Surrogate-model predictions

Calculations on monoclinic ZrTe3(001) on top of hexagonal Mo2GaC(0001) with estimated r2SCAN+rVV10 yield a W_sep of 2.22 J/m². With estimated r2SCAN+rVV10, we obtain for TaN(10-10) (P-62m) on top of cubic SrTl(110) a W_sep of 2.47 J/m². With estimated r2SCAN+rVV10, we obtain for orthorhombic W2C(010) on top of cubic PrMg(100) a W_sep of 3.51 J/m². Calculations on hexagonal MoC(10-10) on top of orthorhombic CaTi2O4(010) with estimated r2SCAN+rVV10 yield a W_sep of 2.68 J/m². With estimated r2SCAN+rVV10, we obtain for orthorhombic BaZnF4(010) on top of orthorhombic Rh2S3(001) a W_sep of 0.35 J/m². Calculations on hexagonal Pd2Si(0001) on top of tetragonal Sn(100) with estimated r2SCAN+rVV10 yield a W_sep of 2.07 J/m². With estimated r2SCAN+rVV10, we obtain for hexagonal MoC(10-10) on top of tetragonal MoO2(100) a W_sep of 1.61 J/m². Calculations on hexagonal Ti3SiC2(0001) on top of cubic Na2Se(111) with estimated r2SCAN+rVV10 (remark: this method failed a lab check: work of separation) yield a W_sep of 0.94 J/m². Calculations on tetragonal Hf2Si(101) on top of cubic Na(110) with estimated r2SCAN+rVV10 yield a W_sep of 1.01 J/m². Calculations on orthorhombic MoP2(010) on top of cubic Ni(111) with estimated r2SCAN+rVV10 yield a W_sep of 3.01 J/m². With estimated r2SCAN+rVV10, we obtain for orthorhombic PdGe(101) on top of cubic CdS(110) (remark: this method failed a lab check: work of separation) a W_sep of 0.91 J/m². With estimated r2SCAN+rVV10, we obtain for Fd-3m ZrW2(110) on Pa-3 MgSe2(110) (remark: this method failed a lab check: work of separation) a W_sep of 3.48 J/m².